Mo2GeF8 in C2/m, no. 12 by ML-r2SCAN+rVV10 shifted to the HSE06 gap => photon energy at which the direct absorption coefficient reaches 10 μm⁻¹ 4.43 eV
Ge5H12Sn2O in C2/c by ML-r2SCAN+rVV10 shifted to the HSE06 gap => photon energy at which the direct absorption coefficient reaches 10 μm⁻¹ 3.01 eV
TlAsSe2O8 in R-3, no. 148 by ML-r2SCAN shifted to the HSE06 gap => photon energy at which the direct absorption coefficient reaches 10 μm⁻¹ 4.87 eV
NaSi3AsTe5 in R3m, no. 160 by ML-r2SCAN+rVV10 shifted to the HSE06 gap => photon energy at which the direct absorption coefficient reaches 10 μm⁻¹ 1.56 eV
Ba3Li3Sb2As in P-62m, no. 189 by ML-r2SCAN+rVV10 shifted to the HSE06 gap => photon energy at which the direct absorption coefficient reaches 10 μm⁻¹ 2.12 eV
ZnAg2Cs2As2 in C2/m, no. 12 by ML-r2SCAN+rVV10 shifted to the HSE06 gap => photon energy at which the direct absorption coefficient reaches 10 μm⁻¹ 2.55 eV
Cr5Al2Li4Fr2O20 in P-1, no. 2 by ML-r2SCAN+U shifted to the HSE06 gap => photon energy at which the direct absorption coefficient reaches 10 μm⁻¹ 2.76 eV
Sn7PbO16 in C2, no. 5 by ML-r2SCAN+rVV10 shifted to the HSE06 gap => photon energy at which the direct absorption coefficient reaches 10 μm⁻¹ 3.96 eV